Learned estimates of DFT results (not simulated directly)

| compound | method | remark | result |
|---|---|---|---|
| melt-quenched amorphous germanium-arsenic-tellurium (48 at.% Ge, 14 at.% As and 38 at.% Te) | ML-r²SCAN+rVV10 | a learned potential made the glass | mass density ρm 5.4 g/cm^3 |
| In0.1875Al0.125Ga0.6875As0.375P0.625/InP0.9375As0.0625 heterojunction on Si0.25Ge0.75(001) | ML-HSE06 + spin-orbit coupling | this method failed a lab check | conduction-band edge of InAs0.0625P0.9375 above that of In0.1875Al0.125Ga0.6875As0.375P0.625 -0.4 eV |